Estimated by a model fitted to DFT

With estimated r²SCAN+rVV10, we obtain for In(101) on Bi2O3(010) (bismite structure) (remark: this method failed a lab check: a work of adhesion's change between two substrates) a separation work of 0.6 J/m2.

With estimated r²SCAN+rVV10, we obtain for Mo(100) with a Ta(110) overlayer an ideal work of separation (W_sep) of 4.9 J/m2.

Calculations on AgGaS2(110) with a Mo(110) overlayer with estimated r²SCAN+rVV10 (remark: this method failed a lab check: work of separation) yield an ideal work of separation (W_sep) of 2.9 J/m2.

Calculations on NiAs(10-11) with a WSi2(101) overlayer with estimated r²SCAN+rVV10 yield an ideal work of separation (W_sep) of 2.6 J/m2.

Calculations on Ca2Sn(001) with a LiCoO2(10-14) overlayer with estimated r²SCAN+rVV10 yield an ideal work of separation (W_sep) of 1.3 J/m2.

With estimated r²SCAN+rVV10, we obtain for Fm-3m MgO(100) on Cmce Ba2PdF6(100) an ideal work of separation (W_sep) of 0.9 J/m2.

Calculations on tetragonal YSi2(001) with a ZrPtGe(100) overlayer with estimated r²SCAN+rVV10 yield an ideal work of separation (W_sep) of 3.3 J/m2.

With estimated r²SCAN+rVV10, we obtain for NbAs(103) with a Cr3C(011) overlayer an ideal work of separation (W_sep) of 3.6 J/m2.

With estimated r²SCAN+rVV10, we obtain for YPo(100) with a TiSi2(010) (Cmcm) overlayer an ideal work of separation (W_sep) of 1.9 J/m2.

With estimated r²SCAN+rVV10, we obtain for Ni(100) with a CuAl2(110) overlayer an ideal work of separation (W_sep) of 4.5 J/m2.

With estimated r²SCAN+rVV10, we obtain for SrPd2(100) with a Pd7Se2(10-1) overlayer an ideal work of separation (W_sep) of 2.8 J/m2.

Calculations on Im-3m Li(111) on P-3m1 TiTe2(0001) with estimated r²SCAN+rVV10 yield an ideal work of separation (W_sep) of 1.5 J/m2.